rhombohedral La3Mg2Sb3O14 (space group No. 166) by ML-r2SCAN with spin–orbit coupling -> SOC-induced conduction-band spin splitting 0 meV